# Learned estimates of DFT results (not first-principles results)

ML-r2SCAN gives the (010) surface of Ca3Nd2N4 (P21/c) (from the bulk band edges) (remark: 4f levels left out) a VBM depth below vacuum of 2.68 eV.
ML-HSE06 predicts that the (310) facet of BiO8Sb3 (I4/m) (from the bulk band edges) has a VBM depth below vacuum of 6.89 eV.
ML-r²SCAN+rVV10 gives the (210) facet of Cu6Se8SiW (F-43m) (from the bulk band edges) a VBM depth below vacuum of 5.08 eV.
ML-HSE06 predicts that the (10-2) facet of Li2Na6O6Pb (P2_1/c) (from the bulk band edges) has a VBM depth below vacuum of 4.80 eV.
ML-r²SCAN+rVV10 predicts that the (0001) facet of Mn2Sb2Sr (P-3m1) (from the bulk band edges) has a VBM depth below vacuum of 4.14 eV.
ML-HSE06 predicts that the (131) facet of Ca6OSe5 (C2/m) (from the bulk band edges) has a VBM depth below vacuum of 5.03 eV.
ML-HSE06 gives the (010) surface of Y4SeS5 (C2/m) (from the bulk band edges) a VBM depth below vacuum of 5.80 eV.
ML-HSE06 predicts that the (100) facet of NiO3S (Pnma) (from the bulk band edges) has a VBM depth below vacuum of 8.25 eV.
ML-r²SCAN+rVV10 predicts that the (101) facet of BPS7Sr3 (Pnma) (from the bulk band edges) has a VBM depth below vacuum of 5.53 eV.
ML-r2SCAN predicts that the (10-1) facet of M'-EuO4Ta (from the bulk band edges) has a VBM depth below vacuum of 6.76 eV.
ML-r2SCAN predicts that the (010) facet of O7Tb2Ti2 (C2/m) (from the bulk band edges) (remark: 4f levels left out) has a VBM depth below vacuum of 5.87 eV.
ML-HSE06 gives the (01-12) facet of GaHf2O12P3 (R-3c) (from the bulk band edges) a VBM depth below vacuum of 8.23 eV.
ML-r2SCAN predicts that the (101) facet of BO4V (I4_1/amd) (from the bulk band edges) has a VBM depth below vacuum of 7.68 eV.
ML-r2SCAN gives the (110) surface of MgSb2O6 (P42/mnm) (from the bulk band edges) a VBM depth below vacuum of 8.47 eV.
ML-HSE06 predicts that the (01-12) surface of InAlP2 (R3m) (from the bulk band edges) has a VBM depth below vacuum of 5.73 eV.
ML-r2SCAN predicts that the (010) surface of NaCuHfSe2S (Cmcm) (from the bulk band edges) has a VBM depth below vacuum of 3.07 eV.